According to ML-r2SCAN+U shifted to the HSE06 gap, Na3MgF8 [P1] has a static index of refraction (electronic only) of 1.475.

At the ML-r2SCAN shifted to the HSE06 gap level, AgSnTeO6 [C2/c] shows a static index of refraction (electronic only) of 2.33.

According to ML-r2SCAN shifted to the HSE06 gap, Sc2AsCrS6 [R3] has a static index of refraction (electronic only) of 3.05.

At the ML-r2SCAN shifted to the HSE06 gap level, barium imide (BaNH) [I4mm] shows a static index of refraction (electronic only) of 2.13.

According to ML-r2SCAN shifted to the HSE06 gap, K2BaMnS2O11 [P-1] has a static index of refraction (electronic only) of 1.72.

According to ML-r2SCAN shifted to the HSE06 gap, CsCeO(AsO4) [C2/c] has a static index of refraction (electronic only) of 1.80.

At the ML-r2SCAN shifted to the HSE06 gap level, Na2SbB3O8 [P21/c] shows a static index of refraction (electronic only) of 1.62.

According to ML-r2SCAN+U shifted to the HSE06 gap, Mg4ScVF14 [P1] has a static index of refraction (electronic only) of 1.430.

At the ML-r2SCAN+rVV10 shifted to the HSE06 gap level, Si5H9NO2PbTe [P21] shows a static index of refraction (electronic only) of 2.13.

According to ML-r2SCAN+U shifted to the HSE06 gap, KLiTlF5 [C2/c] has a static index of refraction (electronic only) of 1.467.

According to ML-r2SCAN+rVV10 shifted to the HSE06 gap, Te17F14NOP [P-1] has a static index of refraction (electronic only) of 2.64.

According to ML-r2SCAN+rVV10 shifted to the HSE06 gap, Rb2CsCl2Br4 [C2/m] has a static index of refraction (electronic only) of 1.88.

According to ML-r2SCAN+rVV10 shifted to the HSE06 gap, C6H14SnClN2O4 [P21/m] has a static index of refraction (electronic only) of 1.64.

According to ML-r2SCAN shifted to the HSE06 gap, GeMgP2O7 [P21/c] has a static index of refraction (electronic only) of 1.71.

At the ML-r2SCAN+rVV10 shifted to the HSE06 gap level, NaAg2InCl6 [P2221] shows a static index of refraction (electronic only) of 1.84.

At the ML-r2SCAN+rVV10 shifted to the HSE06 gap level, K2Sc4HgGe2Te8 [P1] shows a static index of refraction (electronic only) of 3.25.